These calculated values have been blurred a little, so none is exact.

Approximate r²SCAN with HSE06 band edges predicts the hole barrier for IrGa on top of BP(001) (remark: this method failed its lab check) to be about 0.38 eV.
For a system consisting of an aluminum-for-titanium substitution complexed with a niobium-for-titanium substitution in anatase TiO2, the approximate HSE06 binding energy (positive if they attract) (Al_Ti(-1) + Nb_Ti(+1) → Al_Ti–Nb_Ti(0)) is -0.04 eV.
Note on Sn_Al or Sn_Ga at the Al0.5Ga0.5As/GaAs(001) interface (1.56×10¹⁴/cm²): segregation energy (from the interior of Al0.5Ga0.5As) with approximate r2SCAN is about 0.0 eV.
Result for MnPS3(001) (C2/m) with a Ti(0001) (P6_3/mmc) overlayer (remark: this method failed a lab check: work of separation), approximate r²SCAN+rVV10 level, work of separation: about 4.20 J/m².
Q: What is the approximate r²SCAN (VASP, on a learned potential's structure, cutoff ev: 450, mesh ang: 32) segregation energy per defect for a Σ3(112) grain boundary in Cu with O in hole 1 and O in hole 2 and O for its tight atom? A: about -0.65 eV.
For the hole barrier from the lower sheet into the upper of MoSe2 on InSe (remark: this method failed a lab check: barrier for holes), approximate r²SCAN+rVV10 with HSE06 band edges yields -1.6 eV.
